Within ML-r2SCAN, MgGa2Re3P2Ru3 (P-6m2, hexagonal) is found to have an imaginary part of the dielectric constant due to interband transitions at 5 eV of 12.0.
Ti2Ni3As4 (P42/nmc, tetragonal) was studied in ML-r2SCAN+rVV10, where its imaginary part of the dielectric constant due to interband transitions at 5 eV equals 9.2.
CaIn2Pd4 (Cmcm, orthorhombic) was studied in ML-r2SCAN, where its imaginary part of the dielectric constant due to interband transitions at 5 eV equals 5.23.
Within ML-r2SCAN, Mn3Ni2AlC (Fd-3m, cubic) is found to have an imaginary part of the dielectric constant due to interband transitions at 5 eV of 7.88.
Within ML-r2SCAN, Sc2In (I4/mmm) is found to have an imaginary part of the dielectric constant due to interband transitions at 5 eV of 7.28.
Within ML-r2SCAN, SrCu4NO2 (Pmm2) is found to have an imaginary part of the dielectric constant due to interband transitions at 5 eV of 4.21.
Within ML-r2SCAN, CaRu4Si12 (P63/m, hexagonal) is found to have an imaginary part of the dielectric constant due to interband transitions at 5 eV of 15.7.
Within ML-r2SCAN, BaPtGaIn2 (P4/nmm, tetragonal) is found to have an imaginary part of the dielectric constant due to interband transitions at 5 eV of 5.69.
Within ML-r2SCAN, BaCa2Zn2Ge (P4/mmm) is found to have an imaginary part of the dielectric constant due to interband transitions at 5 eV of 4.42.
Within ML-r2SCAN, Ag2Cr3TaS8 (P2221, orthorhombic) is found to have an imaginary part of the dielectric constant due to interband transitions at 5 eV of 7.39.
Within ML-r2SCAN, ScAl3 (I4/mmm, tetragonal) is found to have an imaginary part of the dielectric constant due to interband transitions at 5 eV of 10.3.
Within ML-r2SCAN, Cu2Ni4Sn6Sb2As (P1) is found to have an imaginary part of the dielectric constant due to interband transitions at 5 eV of 7.20.
Within ML-r2SCAN, Rh2ZrBi (P4/mmm, tetragonal) is found to have an imaginary part of the dielectric constant due to interband transitions at 5 eV of 12.4.
Ti6Zn5Au (C2/m, monoclinic) was studied in ML-r2SCAN, where its imaginary part of the dielectric constant due to interband transitions at 5 eV equals 7.99.
Within ML-r2SCAN, Ir2Sn2Sb (Fddd, orthorhombic) is found to have an imaginary part of the dielectric constant due to interband transitions at 5 eV of 11.8.
Ni8Pb2Sb (Immm, orthorhombic) was studied in ML-r2SCAN, where its imaginary part of the dielectric constant due to interband transitions at 5 eV equals 8.7.
Ni6Pd5P (Immm, orthorhombic) was studied in ML-r2SCAN, where its imaginary part of the dielectric constant due to interband transitions at 5 eV equals 5.80.
Within ML-r2SCAN, O6AuPt (C2/m, monoclinic) is found to have an imaginary part of the dielectric constant due to interband transitions at 5 eV of 3.21.
Cr3Li (Fm-3m, cubic) was studied in ML-r2SCAN, where its imaginary part of the dielectric constant due to interband transitions at 5 eV equals 7.70.
Within ML-r2SCAN, Ba2Pd3Au3 (R32, rhombohedral) is found to have an imaginary part of the dielectric constant due to interband transitions at 5 eV of 5.29.
Within ML-r2SCAN, Zr6Ti6Si3Ge (P42/m) is found to have an imaginary part of the dielectric constant due to interband transitions at 5 eV of 8.8.
DyAgTl2 (I4/mmm, tetragonal) was studied in ML-r2SCAN, where its imaginary part of the dielectric constant due to interband transitions at 5 eV equals 5.50.
Within ML-r2SCAN, Y2Sc3 (Cmce) is found to have an imaginary part of the dielectric constant due to interband transitions at 5 eV of 4.13.
Within ML-r2SCAN, LaNb8 (C2/m, monoclinic) is found to have an imaginary part of the dielectric constant due to interband transitions at 5 eV of 14.1.
Within ML-r2SCAN, FeCuP6 (C2/m) is found to have an imaginary part of the dielectric constant due to interband transitions at 5 eV of 14.1.
PrNiTi (P-6m2) was studied in ML-r2SCAN, where its imaginary part of the dielectric constant due to interband transitions at 5 eV equals 6.50.
Within ML-r2SCAN, SrMg2PZr (I4mm, tetragonal) is found to have an imaginary part of the dielectric constant due to interband transitions at 5 eV of 6.12.
MgFe2Pd9 (P4/mmm, tetragonal) was studied in ML-r2SCAN, where its imaginary part of the dielectric constant due to interband transitions at 5 eV equals 5.06.
Within ML-r2SCAN, BaPt2B2 (I4/mmm) is found to have an imaginary part of the dielectric constant due to interband transitions at 5 eV of 6.29.
Within ML-r2SCAN, Fe3ZnN (Pm-3m, cubic) is found to have an imaginary part of the dielectric constant due to interband transitions at 5 eV of 9.6.
ZrAu9Ga2 (R-3m, rhombohedral) was studied in ML-r2SCAN, where its imaginary part of the dielectric constant due to interband transitions at 5 eV equals 6.10.
Pt2PdSe6 (P-31m, trigonal) was studied in ML-r2SCAN+rVV10, where its imaginary part of the dielectric constant due to interband transitions at 5 eV equals 5.15.